Properties predicted by machine learning for known or invented materials

Zr9S2 (space group I4_1/amd, #141)
functional: ML-DFT-r2SCAN
CIELAB lightness L*: 79.9

Mg4CoCu (space group P4/mmm, #123)
functional: ML-DFT-r2SCAN
CIELAB lightness L*: 84.5

ordered Y3Zr0.5Ti0.5Sb2C2 (space group P3m1, #156)
functional: ML-DFT-r2SCAN
CIELAB lightness L*: 73.8

SrRhK6 (space group P4/mmm, #123)
functional: ML-DFT-r2SCAN
CIELAB lightness L*: 82.3

ScInRhO (space group F-43m, #216)
functional: ML-DFT-r2SCAN
CIELAB lightness L*: 70.8

YAg6Pd2 (space group P4/mmm, #123)
functional: ML-DFT-r2SCAN
CIELAB lightness L*: 81.8

Er2OsPt (space group Fm-3m)
functional: ML-DFT-r2SCAN
CIELAB lightness L*: 78.7

La2GeAl2 (space group P4/mbm)
functional: ML-DFT-r2SCAN
CIELAB lightness L*: 79.3

YPd2Si3 (space group P6/mmm, #191)
functional: ML-DFT-r2SCAN
CIELAB lightness L*: 74.4

Y5Rh2Ag2 (space group Immm)
functional: ML-DFT-r2SCAN
CIELAB lightness L*: 75.9

CaInP (space group Pnma, #62)
functional: ML-r2SCAN+rVV10
CIELAB lightness L*: 70.7

TlBi4Pb4Se5 (space group P312)
functional: ML-r2SCAN+rVV10
CIELAB lightness L*: 80.2

W8MnAl (space group P2/c, #13)
functional: ML-DFT-r2SCAN
CIELAB lightness L*: 80.2

Sc2Ag4GaAs (space group Amm2, #38)
functional: ML-DFT-r2SCAN
CIELAB lightness L*: 77.3

SrNiGe2 (space group P4/nmm, #129)
functional: ML-DFT-r2SCAN
CIELAB lightness L*: 77.3

Ba2Ni2Zn (space group R-3m)
functional: ML-DFT-r2SCAN
CIELAB lightness L*: 74.2

SnZnBa3 (space group Cmce, #64)
functional: ML-DFT-r2SCAN
CIELAB lightness L*: 74.2

CrGa4As2 (space group C2/m, #12)
functional: ML-r2SCAN+rVV10
CIELAB lightness L*: 75.2

ThTi4N (space group C2/c, #15)
functional: ML-DFT-r2SCAN
CIELAB lightness L*: 81.1

Pd2Au3Bi (space group Fddd)
functional: ML-DFT-r2SCAN
CIELAB lightness L*: 81.5

Mo5Cr4 (space group I4/mmm, #139)
functional: ML-DFT-r2SCAN
CIELAB lightness L*: 81.7

Sr4Cu3Si (space group Pmm2, #25)
functional: ML-DFT-r2SCAN
CIELAB lightness L*: 74.6

ordered Hf0.5Zr0.5SiAs (space group P4mm, #99)
functional: ML-DFT-r2SCAN
CIELAB lightness L*: 73.3

La2GaAl2 (space group Cmmm, #65)
functional: ML-DFT-r2SCAN
CIELAB lightness L*: 80.2

Zn5CoAu2 (space group Pbam, #55)
functional: ML-DFT-r2SCAN
CIELAB lightness L*: 83.9

Cu8Ni9H6Pd4 (space group Immm, #71)
functional: ML-DFT-r2SCAN
CIELAB lightness L*: 81.0

RbCuZrTe2O (space group Cmcm, #63)
functional: ML-r2SCAN+rVV10
CIELAB lightness L*: 64.5

MgMnTl (space group P6_3/mmc, #194)
functional: ML-DFT-r2SCAN
CIELAB lightness L*: 84.1

La2ScSbPt2 (space group Amm2, #38)
functional: ML-DFT-r2SCAN
CIELAB lightness L*: 72.0

MgPdAs (space group P-62m, #189)
functional: ML-DFT-r2SCAN
CIELAB lightness L*: 63.5

IrMnAl (space group I4mm)
functional: ML-DFT-r2SCAN
CIELAB lightness L*: 75.2

Sc3ZnC (space group I4/mcm, #140)
functional: ML-DFT-r2SCAN
CIELAB lightness L*: 73.2